Output of a DFT surrogate for materials that may not exist (not first-principles results):

With ML-r²SCAN+U, we obtain for rhombohedral Cr₆FeO₂₄Sb₃ (space group R3) a Weiss constant θ of 4 K.
With ML-r²SCAN, we obtain for monoclinic Al₂BaO₆Si (space group C2) a max. energy harvesting FoM of 2.51 GPa.
Calculations on GaAs0.5P0.4375Sb0.0625/In0.5Ga0.5P on GaAs(001) with ML-HSE06 + SOC yield an estimated energy gap of In₀.₅Ga₀.₅P of 1.94 eV.
Calculations on trigonal CaO₆PdSe (space group P-31c) with ML-r²SCAN yield a cohesive energy E_c including the spin-orbit interaction of 4.16 eV per atom.
With ML-DD-r²SCANH with spin-orbit coupling, we obtain for LiInW2O8 (space group P2/c) an E_g^dir − E_g (DD-r2SCANH) of 0.060 eV.
Calculations on rhombohedral B₂₄MnRh₇Tb₈ (space group R-3) with ML-r²SCAN yield a single-crystal elastic constant C11 of 385 GPa.
With ML-r²SCAN, we obtain for BaW2Ir (space group R-3m) a spectral width of the indefinite-permittivity range of 0.064 eV.
With ML-r²SCAN+rVV10, we obtain for tetragonal La₅GaTe₄ (lanthanum gallium telluride) (space group I4/m) a volume of 33.6 A^3/atom.
Calculations on Li3CuV4O12 (space group C2) with ML-r²SCAN+rVV10 yield an atomisation energy per atom of 5.51 eV per atom.
Calculations on amorphous La62Ta33Ge5 oxide with ML-r²SCAN+rVV10 (remark: a learned potential made the glass) yield an average coordination number of the cations of 6.59.
Calculations on monoclinic Sn₂MnMoO₆ (tin manganese molybdenum oxide) (space group P2₁/c) with ML-r²SCAN+U shifted to the HSE06 gap yield an Abbe's number of 9.0.
Calculations on Sb2MgAl (space group Fm-3m) with ML-r²SCAN+rVV10 yield a net magnetization of 0.000 μB/atom.
With ML-r²SCAN, we obtain for monoclinic Au₆CaGe₂N₄ (space group C2/m) (for T = 300 K) a median heat-carrier lifetime of 5.6 ps.
Calculations on rhombohedral intermetallic V₂Co₃Al₂ (space group R-3m) with ML-r²SCAN yield an electronic DOS g(E_F) of 0.409 per eV per atom.
Calculations on AcIBrF (space group R3m) with ML-r²SCAN shifted to the HSE06 gap + SOC yield an ideal solar cell efficiency for a 0.5 μm thick absorber with direct absorption only of 0.0 %.
Calculations on tetragonal intermetallic Zr₅MoIr₄ (space group P4/mmm) with ML-r²SCAN yield a wavelength of the reflectance dip of 431 nm.